Predictions of a model fitted to DFT for real and hypothetical materials

Calculations on CaIn10O16 (space group R3m, No. 160) with ML-r2SCAN yield a strongest infrared line of 361 cm-1.

With ML-r2SCAN+rVV10 and r2SCAN, we obtain for (H3O)2HfF6 (space group C2/c, No. 15) a strongest infrared line of 3531 cm-1.

Calculations on SrLaCuO2S (space group Cmcm) with ML-r2SCAN+rVV10 and r2SCAN yield a strongest infrared line of 306 cm-1.

Calculations on TiRuO4 (space group P21/c, No. 14) with ML-r2SCAN and PBEsol+U yield a strongest infrared line of 318 cm-1.